Estimates, from a fitted model

Columns: ML-estimated high-frequency dielectric constant; ML-estimated energy gap [eV]; ML-estimated formation energy [eV/atom]
Al0.32In0.68N 5.5 2.1 -0.56
BaBe2P2 9 1.2 -0.85
Tb2Tl2HgS5 7.0 2.0 -1.34
Al2PdS4 5.9 1.8 -1.12
Mo3O4F10 2.6 4.3 -2.39
K2Ba4SrF12 2.1 9.9 -3.91
Pt0.3Pd0.7S2 14 0.71 -0.31
cobalt(III) oxide 8 1.5 -1.27
MnBi0.1Sb1.9Te4 30 0.17 -0.25
Cu2ZnSnS0.7Se3.3 (#82) 9 1.1 -0.50
KBaPbF5 2.7 5.5 -3.14
MoCl6 4.7 2.1 -0.88
Dy2Ru2O7 6.8 0.66 -2.50
RbMg2S3 3.7 3.9 -1.59
antimony pentabromide 4.5 2.2 -0.47
ErSnNO 7.1 1.7 -1.89
Ca3EuYSiO8 3.4 3.7 -3.52
Ba6Y2Zn3Sb3N5 9 0.73 -1.00
praseodymium orthotantalate 4.6 4.4 -3.52
Sm3GeO6 3.9 5.0 -3.38
KY(MoO4)2 3.7 3.8 -2.54
Sr0.7Ca0.3GeO3 3.1 4.9 -2.65
Sr0.8Sn0.2Se 6.9 2.1 -1.87
Ba6S8Ti 5.0 2.4 -2.24